Approximate values from a learned model

## non-crystalline Al0.55Hf0.45O0.34N0.92
ML-r2SCAN with HSE06's shift results
remark: a learned potential made the glass; this method failed a lab check
estimated Tauc band gap: 3.43 eV

## orthorhombic Mg8BaAs2P4 (Immm, orthorhombic)
ML-HSE06 results
estimated band gap Eg: 1.60 eV

## non-crystalline Al0.75Sr0.16Si0.09O1.01N0.3
ML-r2SCAN with HSE06's shift results
remark: a learned potential made the glass; this method failed a lab check
estimated Tauc band gap: 4.72 eV

## GaAs1−xSbx (x = 0.625)/In0.4375Al0.4375Ga0.125As interface, strained to InP (001)
ML-HSE06 with spin–orbit coupling results
remark: this method failed a lab check
valence band lineup (GaAs0.375Sb0.625 measured from In0.4375Al0.4375Ga0.125As): 0.75 eV